Estimates, from a fitted model

For each compound: ML-estimated room-temperature thermal conductivity [W/(m K)]; ML-estimated atomic volume [Å³/atom]; ML-estimated bulk modulus B [GPa]
barium thioaluminate: 1.95 25.1 38
Zn0.1Be0.9Se: 17.5 17.58 80
InHo3O6: 5.9 14.18 150
Zr3B2N6: 10.7 11.24 190
AgMnAs: 1.62 17.87 69
Ba2InSe4: 0.71 31.1 33
Hf3Li2Rb6Te4O22: 1.85 14.25 90
TaY3Sb8Br4O17: 1.28 17.12 55
CuBa2CaSiO6: 1.90 14.81 90
BeAl1.9Cr0.1O4: 18.5 8.36 230
Cd0.99Mg0.01Se: 5.6 28.0 52
SrFPbBiSe3: 0.67 26.2 43
GaCs3S3: 0.63 34.8 18
KSAg: 1.07 24.4 33
La2Si2Te7: 0.70 32.7 31
CrGeS3: 3.58 19.46 40
Ti0.99Mn0.01O2: 7.9 10.64 210
Co10MgY6Sb2O28: 3.35 10.70 190
SrLi4H2O4: 4.37 10.44 34
SmPbBrO3 (P4/nmm): 1.37 18.35 65
SnMgAs2: 5.6 27.1 54
S6SbTl9 (I4/mcm): 0.373 27.7 21
HfSb2Br2NF17: 0.90 18.03 11
Si2Ru: 16.8 13.81 200
Sn0.46Pb0.54S: 0.50 25.1 39
HfNiAs: 7.2 14.97 160
ordered Sn0.5Ge0.5Te2: 0.89 32.5 24
Hg2MgS3: 0.95 24.1 54
Cd2NbY4K3Se12: 0.87 28.5 30
Hf2Ca3S7: 1.57 22.9 67
MgSe2 (Pa-3): 2.94 22.3 58
Te4Sc2Zn: 1.52 29.0 43